About these data: all values are estimated by a machine-learned model of the named method and are neither calculated nor measured. Some random noise has been added.

For reference, the ML-HSE06 pairing energy (positive = bound) for neutral pair from neutral constituents for a vacancy of Ga next to Ag on Ga's site in CuAu-I ordered InGaAs2 (P-4m2, an ordered alloy) is about 0.0 eV.
The short answer is that the ML-HSE06 binding energy (positive if they attract) (between neutral defects) for the (Bi_{Si}–Bi_{O}) defect complex in zircon-type HfSiO₄ is 6.51 eV.
According to ML-HSE06, the binding energy E_b (neutral pair from neutral constituents, > 0 is attractive) for a defect pair of a Cd dopant on a Ga site and a Sb dopant on an As site in CuAu-I ordered InGaAs2 (ordered mixed crystal) equals 0.35 eV.
Note on Nb at an interstitial site paired with an O vacancy in tetragonal SrTiO3 (I4/mcm, #140): binding energy (positive if they attract) (between neutral defects) with ML-HSE06 is about 1.07 eV.
The binding energy for neutral defects (isolated defects minus complex) that ML-HSE06 assigns to a nearest-neighbor H_S–Sc_i pair in zinc-blende ZnS is 2.6 eV.
With ML-HSE06, the binding energy of the complex (isolated defects minus complex) for neutral pair from neutral constituents for the vacancy-N pair (v_O–N_i) in zircon-type ZrSiO4 is 7.2 eV.
The ML-HSE06 prediction for the association energy (neutral defects, > 0 is attractive) of the Ti_Zn-Sc_Zn associate in ZnTe is about 0.62 eV.
ML-HSE06 binding energy (positive if they attract) (between neutral defects) for the copper-nickel pair (Cu(i)–Ni(i)) in cubic boron monoarsenide: 0.2 eV.
The ML-HSE06 result for the binding energy Eb for neutral defects (energy cost of separating the pair) of a complex of a Cl atom occupying an O lattice site and a Ga atom occupying a Ge lattice site in α-quartz germanium(IV) oxide (P3_121) is 5.21 eV.
The ML-HSE06 E_b (neutral defects, positive = bound) for Ca on Al's site next to interstitial Ni in α-Al2O3 (R-3c) is 6.3 eV.
At the ML-HSE06 level, the pair binding energy for neutral pair from neutral constituents (energy cost of separating the pair) for the P–Sr complex ($\mathrm{P_{Zn}}$–$\mathrm{Sr_{Zn}}$) in zinc-blende ZnS (F$\bar{4}$3m) is 1.1 eV.
In the case of a defect pair in single-layer MoTe2 with Se substituting for Mo next to a single Co adatom, the binding energy (drop in energy from two distant neutral defects to one neutral pair) from ML-HSE06 is about 2.0 eV.
The short answer is that the ML-HSE06 pair binding energy (energy cost of separating the pair) for neutral defects for Fe on Si's site next to interstitial Nb in HfSiO4 (I41/amd) is 7.2 eV.
The E_bind (neutral defects, energy cost of separating the pair) that ML-HSE06 assigns to a Br–O defect pair (Br_S–O_S) in zinc-blende ZnS (F-43m) is 1.2 eV.
Using ML-HSE06, we find that the binding energy E<sub>b</sub> for neutral defects (positive means attraction) for Be on Zr's site next to Cl on O's site in ZrSiO4 (I41/amd) is 7.1 eV.
With ML-HSE06, the binding energy Eb (neutral defects, positive means attraction) for a silicon–cobalt defect pair (Si_{O}–Coᵢ) in rutile O₂Sn (P4₂/mnm) is 1.6 eV.
